Surrogate-model predictions

[ML-predicted HSE] 3C-SiC, P–Be defect pair (P_Si–Be_Si): pair binding energy (isolated defects minus complex) for EF at midgap = 0.86 eV
[ML-predicted HSE] monoclinic ZrO₂, zirconium divacancy (Vac_Zr–Vac_Zr): pair binding energy (isolated defects minus complex) for Vac_Zr[−1] + Vac_Zr[−1] ⇌ (Vac_Zr–Vac_Zr)[−2] = 1.49 eV
[surrogate HSE] monoclinic HfO₂ [P2₁/c], N–Lu defect pair (N_O–Lu_Hf): pair binding energy (isolated defects minus complex) for EF at midgap = -0.42 eV
[ML-HSE] alpha-quartz SiO₂ [P3₂21], Zn–Ga defect pair (Zn_Si–Ga_Si): pair binding energy (isolated defects minus complex) for neutral defects = 1.29 eV
[estimated HSE] α-Al2O3 [R-3c], Be on Al's site next to Zn on Al's site: pair binding energy (isolated defects minus complex) for EF at midgap = -0.41 eV